Surrogate-model predictions

compound & symmetry & case & theory & remark & result \\
\hline
monoclinic HfO2 & - & substitutional Fe on the Hf site adjacent to N occupying one O site & ML-HSE06 & shallow levels aren't counted & (-2/-3) level measured from the valence band maximum 3.87 eV \\
SiC & - & +2 state of diffusing N interstitials, 3C & estimated r2SCAN & - & migration barrier 2.46 eV \\
monoclinic ZrO2 & - & Li_i interstitial beside interstitial H & ML-predicted HSE06 & - & binding energy associated with H_i(+1) + Li_i(+1) → H_i–Li_i(+2) -0.04 eV \\
β-Ga2O3 & - & B on Ga's site next to Re on Ga's site & ML-estimated HSE06 & shallow levels aren't counted & ε(+4/+3) referenced to the valence band edge 0.98 eV \\
hexagonal GaN & - & In occupying one Ga site immediately neighbouring an empty N lattice site & ML-predicted HSE06 & - & complex binding energy, In_Ga(0) + v_N(-1) → In_Ga–v_N(-1) 0.75 eV \\
θ-Al2O3 & - & Ge at a site normally held by Al paired with Mo substituting for Al at nearest-neighbour distance & ML-HSE06 & shallow levels aren't counted & transition level for +2/+1 relative to the VBM 3.23 eV \\
alpha-quartz SiO2 & P3221 & first-neighbour pair formed by C occupying one Si site and Ba occupying one Si site & ML-predicted HSE06 & - & complex binding energy for total charge +1 2.15 eV \\